orthorhombic BaSn6Te9Se (space group Pnma) | ML-TASK | estimated E_g: 0.5 eV
GaN/a-Ga0.6Ac0.4O1.5 interface | ML-r2SCAN with hybrid band edges (remark: a learned potential made the glass; this method failed a lab check) | electron tunneling barrier: 1.0 eV
Na2CaP4O12 (space group P4/nbm) | ML-DFT-r2SCAN | mean κ_lat at 300 K with no phonon–isotope scattering (r2SCAN phonon BTE): 2.5 W/(m·K)
Ag4VS4 (space group I-42m) | ML-DFT-r2SCAN | bulk modulus B: 56 GPa
CoSi(100) (P2_13)/ZnCO3(10-14) (R-3c) contact | ML-r2SCAN+rVV10 with HSE06 band edges (remark: this method failed a lab check) | Schottky barrier height for electrons: 2.3 eV
PdPt (space group Pm-3m), (211) surface | ML-DFT-r2SCAN | surface energy: 1.8 J/m2
Ge/a-B0.7La0.3O1.5 interface | ML-r2SCAN with hybrid band edges (remark: a learned potential made the glass; this method failed a lab check) | electron tunneling barrier: 3.9 eV
hexagonal carbon (space group P6_3/mmc), isolated Si solute atom | ML-DFT-r2SCAN | solution enthalpy referenced to the pure solute element: 4.7 eV